Machine-learning estimates, not calculations

- c-Si, Ga–Se complex (Ga(Si)–Se(Si)): ML-predicted HSE06 hybrid DFT binding energy Eb (neutral pair from neutral constituents, > 0 is attractive) 1.89 eV
- wurtzite ZnO in P63mc, Sn on Zn's site next to interstitial Co: estimated HSE06 hybrid DFT binding energy Eb (Sn(Zn)^+2 + Co(i)^+2 → (Sn(Zn)-Co(i))^+4, > 0 is attractive) -1.84 eV
- zircon (ZrSiO4), Al–Be complex (Al(Si)–Be(Si)): estimated HSE06 hybrid DFT binding energy Eb (neutral pair from neutral constituents, > 0 is attractive) 0.99 eV
- CuAu-I ordered InGaAs2, La–Si complex (La(In)–Si(Ga)), atomically ordered alloy: ML-HSE06 hybrid DFT binding energy Eb (EF at the CBM, > 0 is attractive) 0.05 eV